# Approximate values from a learned model for possibly hypothetical materials (not simulated directly)

When HfTiB in C2/m is calculated with ML-DFT (r2SCAN), the heat of formation is -0.55 eV/atom.

We ran ML-r2SCAN and r2SCAN+rVV10 on SrMgBiF in #129 and found that its total (electronic + ionic) dielectric constant is 15.7.

We ran ML-DFT (r2SCAN) on BaSrSe2O8 in I-4 and found that its high-frequency dielectric constant ε$_∞$ is 2.94.

We ran ML-DFT (PBEsol) on the (001) surface of Sr3GaAl in P21/m and found that its work function φ is 2.56 eV.

When the (112) surface of Na4Ta3O10 in I4/mmm is calculated with ML-DFT (r2SCAN), the E$_{surf}$ is 0.82 J/m^2.

When a Pd$_2$Ge(100) slab in #212 is calculated with ML-DFT (PBEsol), the work function φ is 4.70 eV.

We ran ML-r2SCAN+rVV10 on ZnGaSe$_2$ in #164 and found that its heat of formation is -0.64 eV/atom.

When Th$_6$BiSb in #98 is calculated with ML-r2SCAN+rVV10, the direction-averaged coefficient of linear thermal expansion (CLTE) at room temperature is 9.4 10⁻⁶/K.

When Rb$_5$CoTe$_4$ in #36 is calculated with ML-r2SCAN+rVV10, the estimated electronic band gap is 0.60 eV.

When Ba2FePt2N2 in Cmce is calculated with ML-hybrid DFT (HSE06), the estimated electronic band gap is 0.00 eV.

When CaMg$_8$Ge$_3$Rh$_3$ in #53 is calculated with ML-DFT (r2SCAN), the heat of formation is -0.47 eV/atom.

When a substitutional Fe impurity at the Li site (Fe$_{Li}$) in Li$_3$PO$_4$ in #31 is calculated with ML-hybrid DFT (HSE06) (remark: further charges may be stable), the trap level E$_t$ − E$_v$ (0/−1) is 7.42 eV.